Estimated by a model fitted to DFT

At the estimated HSE06 hybrid DFT level, P on Hf's site next to Sn on Hf's site in monoclinic HfO2 (P21/c) shows a binding energy (neutral pair from neutral constituents, isolated defects minus complex) of 0.21 eV.